Values estimated by a neural network for known or invented materials (not simulated directly).

| Crystal | Symmetry | Case | Functional | Remark | Result |
|---|---|---|---|---|---|
| Lu3Si5/O-terminated diamond(111) Schottky contact | - | - | ML-r²SCAN | - | interface energy E_int -6.0 J/m² |
| Zr2MgPd | #123 | - | ML-r²SCAN | - | G-modulus 35 GPa |
| Ca2NiGa2 | C2/m | - | ML-r²SCAN | - | bulk modulus B0 51 GPa |
| ZrCoAl2 | #123 | - | ML-r²SCAN | - | ΔHf -0.5 eV atom⁻¹ |
| Au(111) on Ca-terminated CaTiO3(010) | - | - | ML-r2SCAN+rVV10 with HSE06 band edges | - | n-type Schottky barrier height 2.1 eV |
| amorphous silicon aluminum tantalum calcium oxide (Al/(Si+Al+Ta+Ca) = 0.27, Ta/(Si+Al+Ta+Ca) = 0.22, Ca/(Si+Al+Ta+Ca) = 0.2) | - | - | ML-r²SCAN | a learned potential made the glass | predicted Eg including tail states 4.1 eV |
| TaAl3/ZnSe(110) Schottky contact | - | - | ML-r2SCAN with HSE06 band edges | this method failed a lab check | n-type Schottky barrier height 0.6 eV |
| Imm2 Cu2GeTe3(010) on P63/mmc InSe(0001) | - | - | ML-r2SCAN+rVV10 with HSE06 band edges | this method failed a lab check | n-type Schottky barrier height 0.1 eV |
| amorphous lanthanum magnesium oxide (Mg/(La+Mg) = 0.29) | - | - | ML-r²SCAN | a learned potential made the glass | formation energy per atom (ΔEf) -3.2 eV atom⁻¹ |
| BaCl2(001) [Pnma]/SiO2(101) [P41212] interface | - | - | ML-r2SCAN+rVV10 with HSE06 band edges | - | valence band step from SiO2 to BaCl2 1.3 eV |
| Ru2TaZn | #225 | (110) facet | ML-r²SCAN | - | electron work function 4.7 eV |
| BeGeAs2 | #33 | - | ML-r²SCAN | - | G-modulus 57 GPa |
| MgTi2O5 | #63 | neutral magnesium vacancy, magnesium chemical potential at its upper limit | ML-r²SCAN | - | formation energy E_f 8.7 eV |
| Ta8Mn9Co3Ni4 | P4/mmm | (001) surface | ML-GGA-PBEsol | - | surface formation energy 3.2 J/m² |
| Ti2AlC(0001) [P63/mmc]/WP2(021) [Cmc21], coincidence cell 3 | - | - | ML-r2SCAN+rVV10 | this method failed a lab check | W_sep 4.4 J/m² |
| Zn2Ir4Sn3Ge | #115 | - | ML-r²SCAN | - | ΔHf -0.2 eV atom⁻¹ |